Estimated by a model fitted to DFT

{"compound": "PdSe2(001) (Pbca)/GeO2(100) (P42/mnm) stack", "method": "estimated r2SCAN+rVV10", "work of separation [J/m²]": 0.3}
{"compound": "Na(100) (Im-3m)/Ru(0001) (P63/mmc) stack", "method": "estimated r2SCAN+rVV10", "work of separation [J/m²]": 1.5}
{"compound": "P63/mmc Co(10-10) on Pm-3m LaCd(100)", "method": "estimated r2SCAN+rVV10", "work of separation [J/m²]": 3.7}
{"compound": "ZrTe(10-11) (P-6m2)/YPd3(111) (Pm-3m) stack", "method": "estimated r2SCAN+rVV10", "work of separation [J/m²]": 2.7}
{"compound": "Ti2InN(0001) (P63/mmc)/YTaO4(001) (P2/c) stack", "method": "estimated r2SCAN+rVV10", "remark": "this method failed a lab check: work of separation", "work of separation [J/m²]": 2.6}
{"compound": "FeNi(001) (P4/mmm)/Hf5Ge3(0001) (P63/mcm) stack", "method": "estimated r2SCAN+rVV10", "work of separation [J/m²]": 3.6}
{"compound": "R-3m La2GeI2(0001) on R-3c Ga2O3(10-11)", "method": "estimated r2SCAN+rVV10", "work of separation [J/m²]": 0.3}
{"compound": "NbP(001) (I41md)/Cr3C(001) (Pnma) stack", "method": "estimated r2SCAN+rVV10", "work of separation [J/m²]": 4.9}
{"compound": "ScRh3(100) (Pm-3m)/RuSe2(100) (Pa-3) stack", "method": "estimated r2SCAN+rVV10", "remark": "this method failed a lab check: work of separation", "work of separation [J/m²]": 2.7}
{"compound": "PaAs(100) (Fm-3m)/Mg3NF3(100) (Pm-3m) stack", "method": "estimated r2SCAN+rVV10", "remark": "this method failed a lab check: work of separation", "work of separation [J/m²]": 1.9}
{"compound": "YRh2(111) (Fd-3m)/B6As(0001) (R-3m) stack", "method": "estimated r2SCAN+rVV10", "remark": "this method failed a lab check: work of separation", "work of separation [J/m²]": 3.6}
{"compound": "In(101)/Pb-terminated PbTiO3(100) interface", "method": "estimated r2SCAN+rVV10", "remark": "this method failed a lab check: a work of adhesion's change between two substrates", "work of separation [J/m²]": 0.5}